crystal  space group  case  method  remark  result
amorphous SiO2/HfO2 with an oxide layer of 75% Ca and 25% In  -  -  ML-r2SCAN meta-GGA  a learned potential made the glass; this method failed a lab check; the HfO2 is largely crystalline  ΔV_th -0.73 V
germanium (100)–PtSn interface  -  -  ML-r2SCAN meta-GGA  -  specific interfacial energy 0.7 J m⁻²
amorphous Y68Si32 oxide  -  -  ML-HSE06 hybrid DFT  a learned potential made the glass  predicted band gap E_g including band-tail states 5.4 eV
non-crystalline SiSb (atomic ratio Si:Sb = 74:26)  -  -  ML-r2SCAN+D3  a learned potential made the glass  formation energy per atom -0.2 eV/atom
Ca3LaSn20  P-6  -  ML-r2SCAN meta-GGA  -  predicted energy band gap 0.0 eV
Sr3Ca on amorphous hafnium oxide, with 7 interfacial O atoms per nm²  -  -  ML-r2SCAN meta-GGA  a learned potential made the glass  unrelaxed W_ad 3.1 J m⁻²
ZnIn10Se10S6  R-3m  -  ML-HSE06 hybrid DFT  -  predicted energy band gap 0.8 eV
PtZnSn  Pnma  Zn_Pt + Pt_Zn antisite pair, charge: 0  ML-r2SCAN meta-GGA  -  total energy change on exchanging the positions of two nearby atoms 1.1 eV
W4Sc  R-3m  -  ML-r2SCAN meta-GGA  -  compression modulus 222 GPa
amorphous Al57Sc43 oxide  -  -  ML-r2SCAN meta-GGA  a learned potential made the glass  predicted band gap E_g including band-tail states 4.1 eV
Al0.125Ga0.875As/In0.0625Al0.9375As on GaAs(001)  -  -  ML-HSE06+SOC  this method failed a lab check  conduction-band offset (In0.0625Al0.9375As minus Al0.125Ga0.875As) 0.0 eV
YMgPtZn  F-43m  -  ML-r2SCAN meta-GGA  -  electron-phonon resistivity at 300 K 19 μΩ-cm
Cs2ScPuO4  P2/m  -  ML-r2SCAN+rVV10  -  effective mass of a hole (m*_h) 9 m_e
KNa2SbO4  I-42m  -  ML-r2SCAN meta-GGA  -  average electron effective mass 0.5 m_e
Ni2HfZrS6(2-1-12) surface  P312  -  ML-r2SCAN meta-GGA  -  surface energy 0.6 J m⁻²
Ir  Pm-3n  dilute Sr solute  ML-r2SCAN meta-GGA  -  solution energy relative to the elemental solute 3.8 eV